# Surrogate-model predictions for materials that may not exist

* film of tetragonal CaZnF$_4$(112) on monoclinic As$_2$S$_3$(010): ML-r²SCAN+rVV10 with HSE06 band edges VBO (CaZnF$_4$ relative to As$_2$S$_3$) -3.71 eV
* film of cubic SrO(100) on cubic BeSe(100): ML-r²SCAN+rVV10 with HSE06 band edges VBO (SrO relative to BeSe) -2.07 eV
* film of trigonal Ge$_3$N$_4$(10$\bar{1}$0) on rhombohedral GeTe(11$\bar{2}$0): ML-r²SCAN+rVV10 with HSE06 band edges VBO (Ge$_3$N$_4$ relative to GeTe) -1.90 eV
* P21/c Bi2O3(010) on Fdd2 Ag2O3(010): ML-r²SCAN+rVV10 with HSE06 band edges VBO (Bi$_2$O$_3$ relative to Ag$_2$O$_3$) 0.64 eV
* film of cubic CdS(110) on cubic KI(100), lattice match 2: ML-r²SCAN+rVV10 with HSE06 band edges VBO (CdS relative to KI) 0.36 eV
* film of monoclinic ZnWO$_4$(010) on tetragonal Zr$_3$GeO$_8$(001): ML-r²SCAN+rVV10 with HSE06 band edges VBO (ZnWO$_4$ relative to Zr$_3$GeO$_8$) -0.01 eV
* film of orthorhombic Ba$_3$GeO(010) on tetragonal RbAlF$_4$(001): ML-r²SCAN+rVV10 with HSE06 band edges VBO (Ba$_3$GeO relative to RbAlF$_4$) 6.88 eV
* film of rhombohedral CuCrO$_2$(1$\bar{1}$02) on tetragonal BaTiO$_3$(100): ML-r²SCAN+rVV10 with HSE06 band edges VBO (CuCrO$_2$ relative to BaTiO$_3$) 1.86 eV
* film of SiO$_2$(101) (I$\bar{4}$2d) on tetragonal CuGaS$_2$(101): ML-r²SCAN+rVV10 with HSE06 band edges VBO (SiO$_2$ relative to CuGaS$_2$) -3.75 eV
* film of rhombohedral Ba$_2$NF(10$\bar{1}$4) on cubic AlN(100): ML-r²SCAN+rVV10 with HSE06 band edges VBO (Ba$_2$NF relative to AlN) 1.54 eV
* P41212 MgAs4(101) on P63/mmc MoS2(0001): ML-r²SCAN+rVV10 with HSE06 band edges VBO (MgAs$_4$ relative to MoS$_2$) 0.50 eV
* Fm-3m K2PdCl6(100) on P-3m1 CaI2(0001): ML-r²SCAN+rVV10 with HSE06 band edges VBO (K$_2$PdCl$_6$ relative to CaI$_2$) -0.07 eV
* film of orthorhombic Ca$_3$SiO(100) on cubic Ba$_3$SnO(110): ML-r²SCAN+rVV10 with HSE06 band edges VBO (Ca$_3$SiO relative to Ba$_3$SnO) 0.13 eV
* film of trigonal MgCl$_2$(0001) on tetragonal Nd$_2$O$_2$Te(103): ML-r²SCAN+rVV10 with HSE06 band edges (remark: 4f levels left out) VBO (MgCl$_2$ relative to Nd$_2$O$_2$Te) -5.12 eV
* film of tetragonal CsAgO(101) on hexagonal WSe$_2$(0001): ML-r²SCAN+rVV10 with HSE06 band edges VBO (CsAgO relative to WSe$_2$) 0.43 eV
* film of trigonal Si$_3$N$_4$(10$\bar{1}$0) on orthorhombic Ag$_3$AsS$_4$(010): ML-r²SCAN+rVV10 with HSE06 band edges VBO (Si$_3$N$_4$ relative to Ag$_3$AsS$_4$) -0.95 eV